Estimated by a model fitted to DFT

We ran ML-HSE06 hybrid DFT on an As–Be defect pair (As_O–Be_i) in wurtzite beryllium monoxide (remark: shallow levels aren't counted) and found that its (4+/5+) CTL below the CBM is 9.58 eV.

When Si on Ga's site next to interstitial F in β-Ga2O3 (C2/m) is calculated with estimated HSE06 hybrid DFT, the association energy (Si_Ga⁺ + F_i⁻ -> (Si_Ga–F_i)⁰, energy cost of separating the pair) is 0.41 eV.

We ran estimated HSE06 hybrid DFT on Zn on Al's site next to interstitial Cl in wurtzite AlN (P63mc) and found that its association energy (Fermi energy at the conduction band edge, energy cost of separating the pair) is -0.08 eV.

When O on Hf's site next to interstitial O in monoclinic HfO2 (P21/c) is calculated with ML-estimated HSE06 hybrid DFT, the association energy (O_Hf⁴⁻ + O_i²⁻ -> (O_Hf–O_i)⁶⁻, energy cost of separating the pair) is -0.33 eV.

We ran surrogate HSE06 hybrid DFT on a Na–Cu defect pair (Na_La–Cu_i) in A-type lanthanum sesquioxide (remark: shallow levels aren't counted) and found that its (0/+) CTL above the VBM is 0.93 eV.

When a Mg–Cl defect pair (Mg_Zr–Cl_i) in baddeleyite (zirconium(IV) oxide) is calculated with estimated HSE06 hybrid DFT (remark: shallow levels aren't counted), the (-/+) CTL above the VBM is 1.32 eV.

We ran ML-estimated HSE06 hybrid DFT on a Ga–C defect pair (Ga_Al–C_i) in α-aluminum(III) oxide and found that its association energy (Ga_Al⁰ + C_i⁺ -> (Ga_Al–C_i)⁺, energy cost of separating the pair) is 0.11 eV.

When a Br–Y defect pair (Br_Te–Y_Cd) in zincblende cadmium(II) telluride (#216) is calculated with ML-predicted HSE06 hybrid DFT, the association energy (Fermi energy at the valence band edge, energy cost of separating the pair) is -0.18 eV.